Surrogate-model predictions

formula; method; remark; W_sep [J/m²]
Pnnm NiSb2(010) on Cmc21 K2Se3(010); ML-predicted r2SCAN+rVV10; this method failed a lab check: work of separation; 0.46
IrO2(100)/NbAu2(10-11); ML-predicted r2SCAN+rVV10; -; 3.41
PdAs2(110)/hexagonal Co(0001); ML-predicted r2SCAN+rVV10; -; 2.47
Zr2Ni(101)/ZnCN2(110); ML-predicted r2SCAN+rVV10; this method failed a lab check: work of separation; 1.7
TmMg(110)/Co2Al9(001); ML-predicted r2SCAN+rVV10; -; 2.79
CuZn(110) in contact with rock salt-type NbC(110); ML-predicted r2SCAN+rVV10; this method has passed no lab check, and failed one on pairs that react; 3.02
Ag(111)/Na(111); ML-predicted r2SCAN+rVV10; -; 1.07
LaRh(001)/IrO2(100); ML-predicted r2SCAN+rVV10; -; 3.5
Cu3Au(111) in contact with rock salt-type NaF(001); ML-predicted r2SCAN+rVV10; this method failed a lab check: a work of adhesion's change between two substrates; 0.4
Ta(100)/tetragonal HfO2(001); ML-predicted r2SCAN+rVV10; this method failed a lab check: work of separation; 2.38
Pm-3m YAg(110) on Pm-3m NdZn(111); ML-predicted r2SCAN+rVV10; -; 2.08
Sb(0001) on Co-ended CoSi(111) (FeSi structure); ML-predicted r2SCAN+rVV10; this method has passed no lab check, and failed one on pairs that react; 1.02